Machine-learning estimates for real and hypothetical materials (not calculations).

With ML-r2SCAN+rVV10 with HSE06 band edges, we obtain for the LiTaO3(10−10)/Ag(111) interface a barrier height ΦBn of 1.52 eV.
With ML-r2SCAN+rVV10 with HSE06 band edges, we obtain for the LaInO3(010)/In(101) interface a barrier height ΦBn of 1.53 eV.
With ML-r2SCAN+rVV10 with HSE06 band edges, we obtain for the V2O5(001)/K(110) interface a barrier height ΦBn of 0.35 eV.
With ML-r2SCAN+rVV10 with HSE06 band edges, we obtain for the BaO-terminated BaZrO3(001)/Os(0001) interface a barrier height ΦBn of 2.42 eV.